Estimated by a model fitted to DFT

m-HfO2, Cd on Hf's site next to Zr on Hf's site; ML-estimated HSE06 (remark: shallow levels aren't counted); transition level above valence band (0/-1) 1.1 eV
3C-SiC, Co_i-Mn_i complex; estimated HSE06 (remark: shallow levels aren't counted); transition level above valence band (+4/+3) 0.13 eV
C (Fd-3m), substitutional Sn on the C sublattice paired with an extra, interstitial O atom; ML-predicted HSE06 (remark: shallow levels aren't counted); +1/0 ionization level above the VBM 0.49 eV
w-AlN, one Fe atom in place of a host Al atom with the Sn-on-Al substitution as its nearest neighbour; estimated HSE06 (remark: shallow levels aren't counted); ε(0/-2) referenced to the valence band edge 4.9 eV
silicon, nearest-neighbor pair of a Zn_Si substitution and substitutional Sb on the Si sublattice; ML-HSE06 (remark: shallow levels aren't counted); 0/-1 level relative to the VBM 0.29 eV
wurtzite ZnO (P63mc), carbon atom occupying an oxygen site paired with sodium on the zinc site; surrogate HSE06 (remark: shallow levels aren't counted); +1/0 level relative to the VBM 1.48 eV
HfZrO4 (Pc), interstitial Be beside substitutional Ti on the Hf sublattice, an ordered alloy; ML-HSE06 (remark: shallow levels aren't counted); energy of the 0/-1 transition above the valence band top 4.74 eV
β-Ga2O3, first-neighbour pair formed by Ni at a site normally held by Ga and substitutional Te on the O site; surrogate HSE06 (remark: shallow levels aren't counted); location of ε(+4/+3) above the valence band edge 0.53 eV
wurtzite GaN, Se substituting for N adjacent to W occupying one Ga site; ML-predicted HSE06 (remark: shallow levels aren't counted); +3/+2 charge-state transition energy above the VBM 1.13 eV
m-ZrO2, 1NN complex of In occupying one Zr site with the Ge_Zr substitutional defect; ML-estimated HSE06 (remark: shallow levels aren't counted); transition level above valence band (+1/0) 0.53 eV
α-quartz SiO2, nearest-neighbour configuration of an empty O lattice site and Nb occupying one Si site; ML-predicted HSE06 (remark: shallow levels aren't counted); energy of the +3/+1 transition above the valence band top 1.67 eV